The following values are all machine-learning estimates of the named functional's results, rather than calculations or measurements. Some random noise has been added.

If you need the work of separation (relaxed, with the impurity staying on whichever surface gives the lower energy) for the interface between Ca(111) and TiSi(210) (FeB type) containing Si at an areal density of 4.1 nm^-2 (remark: not checked against measurements), surrogate DFT (r2SCAN) gives 1.4 J m-2.
The short answer is that the surrogate hybrid DFT (HSE06) pair binding energy for MoTe2 monolayer containing an adsorbed Ni atom and an added Sc atom on top of the layer as nearest neighbours (remark: all defects neutral) is 2.1 eV.
In this work, the binding energy of the complex (energy cost of separating the pair) for neutral pair from neutral constituents for a pair made of an antimony-for-calcium substitution and a strontium-for-calcium substitution in CaF$_2$ (Fm$\bar{3}$m, no. 225) at the surrogate hybrid DFT (HSE06) level is 0.6 eV.
For Sn on a host lattice site at the a-SnO2/Si(001) interface (remark: an idealized interface; a learned potential made the glass), the dopant segregation energy at the surrogate DFT (r2SCAN) level of theory is 0.03 eV.
At the surrogate hybrid DFT (HSE06) level, the binding energy for neutral defects (positive = bound) for interstitial Hf next to interstitial Hf in 4H-SiC (P63mc) is 2.1 eV.
Turning to Al on Ge's site next to interstitial Nb in zinc-blende SiGe (F-43m, an ordered alloy), the surrogate hybrid DFT (HSE06) association energy (positive means attraction) for neutral defects amounts to 1.46 eV.
At the surrogate hybrid DFT (HSE06) level, the binding energy (positive if they attract) (between neutral defects) for the aluminum-aluminum pair (Al_{i}–Al_{i}) in diamond-cubic germanium is 1.3 eV.
The surrogate hybrid DFT (HSE06) number for the E_b (positive if bound) for neutral defects of the zirconium-tellurium pair (Zr_Si–Te_C) in 3C-SiC is about 0.58 eV.
Turning to Nb on Mo's site next to interstitial Mo in 2H-MoS2 (P63/mmc), the surrogate hybrid DFT (HSE06) pair binding energy for neutral pair from neutral constituents (energy released on pairing) amounts to 1.1 eV.
Surrogate hybrid DFT (HSE06) | Nb on Ge's site next to W on Ge's site in zinc-blende SiGe (F-43m, an ordered alloy) | binding energy E$_b$ (neutral defects, positive = bound) | about 1.75 eV
Evaluating the association energy (neutral defects, positive means attraction) for Cu on Hf's site next to Si on Zr's site in HfZrO4 (Pc, an ordered alloy) with surrogate hybrid DFT (HSE06) gives 0.44 eV.
Note that the surrogate hybrid DFT (HSE06) pairing energy for neutral pair from neutral constituents (energy cost of separating the pair) for the Sc–C complex (Sc_Zn–C_i) in zinc telluride is 2.4 eV.
In surrogate hybrid DFT (HSE06), the pairing energy for neutral defects (energy released on pairing) associated with Br on O's site next to interstitial C in α-Al2O3 (R-3c) is 3.3 eV.
Property: relaxed separation work (lower of the values for leaving the impurity on the film or on the substrate); system: a film of Ir(001) on ZrO2-terminated BaZrO3(001) (cubic perovskite type) with Cl at a coverage of 2/3 ML at the interface (remark: this method failed a lab check: a work of adhesion's change between two substrates); surrogate r²SCAN+rVV10 value: 0.48 J m-2.
The value we adopt for the surrogate hybrid DFT (HSE06) E$_{bind}$ for neutral pair from neutral constituents (energy cost of separating the pair) of Cd on Si's site next to interstitial Sc in zinc-blende SiGe (F-43m, an ordered alloy) is 2.43 eV.
Surrogate hybrid DFT (HSE06) total binding energy (neutral cluster relative to all its separate neutral parts, positive if bound) for a vacancy with three N and one Sb on neighbouring lattice sites in diamond cubic silicon (Fd-3m): 9.6 eV.
Result for the C_i–Cr_i center in 2H-MoS2, surrogate hybrid DFT (HSE06) level, binding energy (positive if they attract) (between neutral defects): about 1.85 eV.
